Estimates for ideal, clean interfaces

* cubic BaNbO3(100)/orthorhombic PtGe2(101) interface: ML-estimated r2SCAN+rVV10 work of separation W_sep 1.56 J m⁻²
* hexagonal Pt2Ge(10-10)/orthorhombic IrSi(011) interface: ML-estimated r2SCAN+rVV10 work of separation W_sep 2.94 J m⁻²
* P21/m TiS3(001) on Pnma LaYO3(100): ML-estimated r2SCAN+rVV10 work of separation W_sep 0.59 J m⁻²
* P3121 GeO2(01-11) on I4/mmm Ba2HfS4(001): ML-estimated r2SCAN+rVV10 work of separation W_sep 1.29 J m⁻²
* cubic Laves phase YPt2(110)/cubic CsH(110) interface: ML-estimated r2SCAN+rVV10 (remark: this method failed a lab check: work of separation) work of separation W_sep 1.46 J m⁻²
* orthorhombic Pd7Se4(110)/orthorhombic Ru4Si3(001) interface: ML-estimated r2SCAN+rVV10 work of separation W_sep 3.1 J m⁻²
* Fddd RuAl2(111) on Fm-3m HoN(100): ML-estimated r2SCAN+rVV10 work of separation W_sep 1.99 J m⁻²
* rutile IrO2(100)/cubic MgAu(110) interface: ML-estimated r2SCAN+rVV10 work of separation W_sep 3.37 J m⁻²
* Pnma SrNbO3(101) on P42/mnm RuO2(100): ML-estimated r2SCAN+rVV10 work of separation W_sep 3.25 J m⁻²
* TaN(10-10) (P-62m)/cubic ZrC(100) interface: ML-estimated r2SCAN+rVV10 work of separation W_sep 2.69 J m⁻²
* cubic HfC(100)/cubic GaN(100) interface: ML-estimated r2SCAN+rVV10 (remark: this method failed a lab check: work of separation) work of separation W_sep 3.22 J m⁻²
* tetragonal BaTiO3(100)/tetragonal Cu2ZnSnSe4(100) interface: ML-estimated r2SCAN+rVV10 work of separation W_sep 0.51 J m⁻²
* FeB-type ZrSi(111)/CuPd(110) interface: ML-estimated r2SCAN+rVV10 (remark: this method has passed no lab check, and failed one on pairs that react) work of separation W_sep 3.45 J m⁻²
* cubic ZrIr3(111)/trigonal AlPO4(0001) interface: ML-estimated r2SCAN+rVV10 (remark: this method failed a lab check: work of separation) work of separation W_sep 1.84 J m⁻²
* Pnma CuSbS2(001) on P-3m1 BaMg2Bi2(10-11): ML-estimated r2SCAN+rVV10 work of separation W_sep 0.55 J m⁻²
* hexagonal BN(0001)/hexagonal Li3As(10-10) interface: ML-estimated r2SCAN+rVV10 work of separation W_sep 0.27 J m⁻²
* cubic Laves phase YPt2(111)/orthorhombic Ag2SeO4(001) interface: ML-estimated r2SCAN+rVV10 (remark: this method failed a lab check: work of separation) work of separation W_sep 2.83 J m⁻²
* P41212 Ti5Si4(100) on P63/mmc Mg(0001): ML-estimated r2SCAN+rVV10 work of separation W_sep 1.88 J m⁻²
* P63/mmc PtSn(10-11) on R-3m MgAl2Se4(0001): ML-estimated r2SCAN+rVV10 (remark: this method failed a lab check: work of separation) work of separation W_sep 0.58 J m⁻²
* tetragonal Cr5B3(112)/face-centered cubic Ni(100) interface: ML-estimated r2SCAN+rVV10 work of separation W_sep 4.71 J m⁻²
* Fm-3m TaN(100) on Pnma Pd3B(001): ML-estimated r2SCAN+rVV10 work of separation W_sep 2.8 J m⁻²
* perovskite Ti3AlN(100)/rhombohedral CsGeI3(11-20) interface: ML-estimated r2SCAN+rVV10 (remark: this method failed a lab check: work of separation) work of separation W_sep 1.66 J m⁻²
* TiSi2(001) (C49 type)/Fe(110) interface: ML-estimated r2SCAN+rVV10 (remark: this method has passed no lab check, and failed one on pairs that react) work of separation W_sep 3.96 J m⁻²
* CuAl2-type Ni2B(101)/Sb(0001) interface: ML-estimated r2SCAN+rVV10 (remark: this method has passed no lab check, and failed one on pairs that react) work of separation W_sep 1.93 J m⁻²
* hexagonal Ta2AlC(0001)/tetragonal WB(001) interface: ML-estimated r2SCAN+rVV10 work of separation W_sep 5.86 J m⁻²
* Ga2O3(100) (β-gallia type)/TiAl(101) interface: ML-estimated r2SCAN+rVV10 (remark: this method failed a lab check: a work of adhesion's change between two substrates) work of separation W_sep 1.29 J m⁻²
* α2-Ti3Al(0001)/hexagonal perovskite Ba5Nb4O15(0001) interface: ML-estimated r2SCAN+rVV10 (remark: this method failed a lab check: work of separation) work of separation W_sep 1.9 J m⁻²
* hexagonal Mg(10-10)/orthorhombic PtSi(101) interface: ML-estimated r2SCAN+rVV10 work of separation W_sep 2.61 J m⁻²
* cubic Laves phase ZrW2(111)/monoclinic Ta2O5(100) interface: ML-estimated r2SCAN+rVV10 (remark: this method failed a lab check: work of separation) work of separation W_sep 2.64 J m⁻²
* P-AuBr(001)/rhombohedral ZnTiO3(0001) interface: ML-estimated r2SCAN+rVV10 work of separation W_sep 0.32 J m⁻²
* monoclinic CuAl(11-2)/orthorhombic YBO3(100) interface: ML-estimated r2SCAN+rVV10 (remark: this method failed a lab check: work of separation) work of separation W_sep 1.62 J m⁻²
* monoclinic Hf2Te(001)/trigonal Er2O2Se(01-11) interface: ML-estimated r2SCAN+rVV10 (remark: this method failed a lab check: work of separation) work of separation W_sep 1.42 J m⁻²